ML estimates.

| compound | symmetry | method | valence spin splitting [meV] |
|---|---|---|---|
| TaNb$_{3}$C$_{2}$O$_{14}$ | P$\bar{1}$ | ML-r2SCAN with spin–orbit coupling | 0.00 |
| PuZn$_{6}$Te$_{4}$I$_{4}$Br$_{4}$ | Cmme | ML-r2SCAN with spin–orbit coupling | 0.00 |
| C$_{13}$H$_{16}$O$_{3}$Si | Cc | ML-r2SCAN with spin–orbit coupling | 0.01 |
| Cs$_{3}$Ag$_{3}$Bi$_{2}$ | R$\bar{3}$m | ML-r2SCAN with spin–orbit coupling | 0.00 |
| NaAg$_{3}$Ti$_{2}$S$_{6}$ | P31m | ML-r2SCAN with spin–orbit coupling | 0.19 |
| NaTlF$_{4}$ | I4$_{1}$/amd | ML-r2SCAN with spin–orbit coupling | 0.00 |
| Li(N2H4)2(BH4) | Pca21 | ML-r2SCAN with spin–orbit coupling | 0.01 |
| SrTeS3 | No. 33 | ML-r2SCAN with spin–orbit coupling | 7.13 |